Machine-learning estimates, not calculations

crystal & space group & system & theory & remark & result \\
\hline
diamond-cubic carbon & - & $\mathrm{Ag_{i}}$ diffusion, q = +1 & estimated DFT-HSE06 & - & migration barrier 0.78 eV \\
A-lanthanum(III) oxide & - & complex formed by a vacancy on the O sublattice and the vanadium interstitial & ML-predicted DFT-HSE06 & shallow levels aren't counted & (4+/3+) transition level above the valence band 2.83 eV \\
bixbyite indium sesquioxide & - & complex formed by Be replacing In and the Cr interstitial ($\mathrm{Be_{In}}$–$\mathrm{Cr_{i}}$) & ML-predicted DFT-HSE06 & shallow levels aren't counted & (2+/+) double donor level below the conduction band 0.74 eV \\
rutile tin(IV) oxide & - & diffusion of Sn-site Ge via Sn vacancies, q = -4 & surrogate DFT-r2SCAN & - & migration barrier 2.31 eV \\
θ-Al2O3 & C2/m & C on O's site next to Hf on Al's site & surrogate DFT-HSE06 & - & binding energy for $\mathrm{C_{O}}^{-}$ + $\mathrm{Hf_{Al}}^{+}$ -> ($\mathrm{C_{O}}$–$\mathrm{Hf_{Al}}$)$^{0}$ (energy cost of separating the pair) 1.03 eV \\
4H-carborundum & - & complex formed by Pt replacing C and S replacing C ($\mathrm{Pt_{C}}$–$\mathrm{S_{C}}$) & ML-estimated DFT-HSE06 & - & binding energy for $\mathrm{Pt_{C}}^{0}$ + $\mathrm{S_{C}}^{2+}$ -> ($\mathrm{Pt_{C}}$–$\mathrm{S_{C}}$)$^{2+}$ (energy cost of separating the pair) 0.31 eV \\
monoclinic gallia & - & complex formed by Al replacing Ga and N replacing O ($\mathrm{Al_{Ga}}$–$\mathrm{N_{O}}$) & estimated DFT-HSE06 & - & binding energy for $\mathrm{Al_{Ga}}^{0}$ + $\mathrm{N_{O}}^{+}$ -> ($\mathrm{Al_{Ga}}$–$\mathrm{N_{O}}$)$^{+}$ (energy cost of separating the pair) -0.15 eV \\
monoclinic zirconium oxide & P2$_{1}$/c, No. 14 & complex formed by P replacing O and the H interstitial ($\mathrm{P_{O}}$–$\mathrm{H_{i}}$) & estimated DFT-HSE06 & - & binding energy for Fermi level at the host's own trapped hole's level (energy cost of separating the pair) -0.79 eV \\